Estimated by a model fitted to DFT

SiC, interstitial Cr atoms carrying total charge +2, 3C by ML-predicted r2SCAN -> diffusion barrier 2.82 eV